ML-r2SCAN+rVV10 gives amorphous As0.29Se0.64S0.07 (remark: a learned potential made the glass) an elastic modulus (E) of 14 GPa. ML-DFT (r2SCAN) gives amorphous Ni68P27Nb5 (remark: a learned potential made the glass; the modulus is about 15% above a fully relaxed glass's) an elastic modulus (E) of 129 GPa. ML-r2SCAN+rVV10 predicts that amorphous Ca0.87Si0.13O1.13 (remark: a learned potential made the glass) has an elastic modulus (E) of 72 GPa. ML-r2SCAN+rVV10 predicts that amorphous SiAlCaOxNy (Si:Al:Ca = 55:39:6, O:N = 48:52) (remark: a learned potential made the glass) has an elastic modulus (E) of 172 GPa. ML-r2SCAN+rVV10 gives amorphous Ta0.42Ti0.31Si0.15B0.12O2.15 (remark: a learned potential made the glass) an elastic modulus (E) of 85 GPa. ML-r2SCAN+rVV10 predicts that amorphous SiTaOxNy (Si:Ta = 95:5, O:N = 61:39) (remark: a learned potential made the glass) has an elastic modulus (E) of 135 GPa. ML-r2SCAN+rVV10 gives amorphous Si78Ni22 oxide (remark: a learned potential made the glass) an elastic modulus (E) of 66 GPa. ML-r2SCAN+rVV10 gives amorphous Ta0.53Ga0.24Ba0.23O1.915 (remark: a learned potential made the glass) an elastic modulus (E) of 72 GPa. ML-DFT (r2SCAN) gives amorphous Ni0.63Nb0.17P0.07N0.13 (remark: a learned potential made the glass; the modulus is about 15% above a fully relaxed glass's) an elastic modulus (E) of 138 GPa. ML-DFT (r2SCAN) predicts that amorphous W0.68Cu0.32 (remark: a learned potential made the glass; the modulus is about 15% above a fully relaxed glass's) has an elastic modulus (E) of 184 GPa. ML-r2SCAN+rVV10 predicts that amorphous Sn0.54In0.38Al0.08O1.77 (remark: a learned potential made the glass) has an elastic modulus (E) of 122 GPa. ML-r2SCAN+rVV10 gives amorphous Ti0.88Ge0.12O2 (remark: a learned potential made the glass) an elastic modulus (E) of 114 GPa. ML-r2SCAN+rVV10 predicts that amorphous Mg55Ca39Al6 oxide (remark: a learned potential made the glass) has an elastic modulus (E) of 95 GPa. ML-r2SCAN+rVV10 gives amorphous Zr95Al5 oxide (remark: a learned potential made the glass) an elastic modulus (E) of 141 GPa. ML-r2SCAN+rVV10 predicts that amorphous (In2O3)0.379(SnO2)0.359(ZnO)0.193(SiO2)0.069 (remark: a learned potential made the glass) has an elastic modulus (E) of 109 GPa. ML-r2SCAN+rVV10 predicts that amorphous Si54Zr46 oxide (remark: a learned potential made the glass) has an elastic modulus (E) of 84 GPa. ML-r2SCAN+rVV10 gives amorphous Ga0.72C0.28 (density 2.537 g/cm³) (remark: a learned potential made the glass) an elastic modulus (E) of 146 GPa. ML-r2SCAN+rVV10 predicts that amorphous Ta18As12Si64S6 (remark: a learned potential made the glass) has an elastic modulus (E) of 105 GPa. ML-r2SCAN+rVV10 gives amorphous Sn0.55Si0.39Zn0.06O1.94 (remark: a learned potential made the glass) an elastic modulus (E) of 89 GPa. ML-r2SCAN+rVV10 predicts that amorphous Ge9Te68Se23 (remark: a learned potential made the glass) has an elastic modulus (E) of 18 GPa. ML-r2SCAN+rVV10 gives amorphous B71Ge23Y6 oxynitride with 40% N (remark: a learned potential made the glass) an elastic modulus (E) of 73 GPa. ML-r2SCAN+rVV10 gives amorphous Mg36Sn28W28Ga8 oxide (remark: a learned potential made the glass) an elastic modulus (E) of 90 GPa. ML-r2SCAN+rVV10 predicts that amorphous Si16Ge10Se60S14 (remark: a learned potential made the glass) has an elastic modulus (E) of 12 GPa. ML-DFT (r2SCAN) predicts that amorphous Ge0.75B0.21P0.04 (remark: a learned potential made the glass; the modulus is about 15% above a fully relaxed glass's) has an elastic modulus (E) of 92 GPa. ML-r2SCAN+rVV10 gives amorphous Zr0.89Y0.11O1.945 (remark: a learned potential made the glass) an elastic modulus (E) of 138 GPa. ML-r2SCAN+rVV10 predicts that amorphous Te0.69Sn0.31O2 (remark: a learned potential made the glass) has an elastic modulus (E) of 56 GPa. ML-r2SCAN+rVV10 predicts that amorphous Ag0.3Sb0.18Te0.52 (remark: a learned potential made the glass) has an elastic modulus (E) of 30 GPa. ML-r2SCAN+rVV10 predicts that amorphous Ge0.56Se0.28S0.16 (remark: a learned potential made the glass) has an elastic modulus (E) of 39 GPa. ML-r2SCAN+rVV10 predicts that amorphous Si71B21Ca8 oxynitride with 50% N (remark: a learned potential made the glass) has an elastic modulus (E) of 127 GPa. ML-r2SCAN+rVV10 predicts that amorphous ZrLaOxNy (Zr:La = 92:8, O:N = 51:49) (remark: a learned potential made the glass) has an elastic modulus (E) of 142 GPa. ML-DFT (r2SCAN) gives amorphous Fe0.51Ni0.13P0.36 (remark: a learned potential made the glass; the modulus is about 15% above a fully relaxed glass's) an elastic modulus (E) of 149 GPa. ML-r2SCAN+rVV10 gives amorphous Hf72Mo16Sr12 oxide (remark: a learned potential made the glass) an elastic modulus (E) of 113 GPa.